Surrogate-model predictions

Q: What does ML-r2SCAN+rVV10 give for cubic Laves phase NdPt2(110) covered by orthorhombic scandium monosilicide (010)?
A: The work of separation is 3.21 J/m².

Q: What does ML-r2SCAN+rVV10 give for the zirconia(210) (polar orthorhombic hafnia structure)/titanium(0001) interface (remark: this method failed a lab check: a work of adhesion's change between two substrates)?
A: The work of separation is 2.51 J/m².

Q: What does ML-r2SCAN+rVV10 give for orthorhombic BaCu2Se2(101) covered by orthorhombic BaPd(010) (remark: this method failed a lab check: work of separation)?
A: The work of separation is 0.95 J/m².

Task: estimate the ML-r2SCAN+rVV10 result for tetragonal barium titanate (100) covered by trigonal Co2AlSi2(0001) (remark: this method failed a lab check: work of separation).
Answer: work of separation 1.3 J/m²

Q: What does ML-r2SCAN+rVV10 give for the molybdenum mononitride (10−11) (δ-MoN structure)/CuZn(110) interface (remark: this method has passed no lab check, and failed one on pairs that react)?
A: The work of separation is 2.91 J/m².

Task: estimate the ML-r2SCAN+rVV10 result for cubic praseodymium nitride (100) covered by hexagonal hafnium(10-10) (remark: this method failed a lab check: work of separation).
Answer: work of separation 2.43 J/m²

Task: estimate the ML-r2SCAN+rVV10 result for Pm-3m LaMg(110) on R-3m KErS2(0001) (remark: this method failed a lab check: work of separation).
Answer: work of separation 0.19 J/m²

Q: What does ML-r2SCAN+rVV10 give for hexagonal YCuO2(10-10) covered by hexagonal scandium diboride (11-20) (remark: this method failed a lab check: work of separation)?
A: The work of separation is 2.25 J/m².